Sc5In3Rh10Pb2 (Cmcm) was studied in ML-r2SCAN meta-GGA, where its visible light transmittance of a 10 nm film equals 30.1 %.
hexagonal MoAt2 (P63/mmc) was studied in ML-r²SCAN+rVV10, where its characteristic Debye temperature Θ equals 118 K.
Ge4SnH2Si4Fe2O18 (P-1) was studied in ML-r²SCAN+U, where its Poisson's ratio equals 0.264.
Within ML-r²SCAN+rVV10 and r²SCAN, tetragonal Ge3Se2S4 (P-4m2) is found to have a magnitude of dh of 0.20 pC/N.
Within ML-r²SCAN+rVV10, orthorhombic K6Mg3Si4Bi2S17 (Pna21) (evaluated at temperature T = 300 K) is found to have a heat-capacity-weighted phonon–phonon linewidth in per cent of frequency of 4.91.
tetragonal PtIrThSb2 (P4/nmm) was studied in ML-r2SCAN meta-GGA, where its bandwidth of hyperbolic dispersion equals 0.000 eV.
Within ML-r²SCAN+rVV10, tetragonal germanium disulfide (I-42d) is found to have a Debye temp. (from avg. phonon frequency) of 452 K.
Within ML-r²SCAN+rVV10, monoclinic Zn2Ca3Sb2 (C2/m) is found to have a smallest intraband plasma frequency of 1.30 eV.
Within ML-r2SCAN meta-GGA, orthorhombic Cr9Ge3Mo4Ir8 (Pmc21) is found to have a density of 13.0 g/cm3.
Within ML-r²SCAN+rVV10, a neutral vacancy on the O sublattice (VO) in orthorhombic InAsO3 (Pnma) (O-rich conditions) is found to have an unrelaxed defect formation energy of 4.24 eV.
Mg18Cu9Ag3Pt4 (Immm) was studied in ML-r2SCAN meta-GGA, where its absorptive part of the interband relative permittivity at 2 eV equals 10.2.
orthorhombic Cr2TlMg2RbF12 (Ima2) was studied in ML-r²SCAN+U, where its elastic constant C66 equals 31.2 GPa.
tetragonal ordered Cd0.5Mg0.5F2 (I41/a) was studied in ML-r2SCAN meta-GGA, where its hole effective mass mh* in the (001) plane equals 9.1 m0.
the orthorhombic PdGe(101)/orthorhombic AuSn4(001) interface was studied in ML-r²SCAN+rVV10, where its Φ(PdGe) − Φ(AuSn4) equals 0.45 eV.
Within ML-r2SCAN meta-GGA, tetragonal MgNb2Ti (P4mm) is found to have an atomization energy per atom with SOC of 4.68 eV/atom.
Within ML-r²SCAN shifted to the HSE06 gap, monoclinic MnMgAg2Se2S2 (C2) is found to have an optical birefringence at 589 nm of 0.45.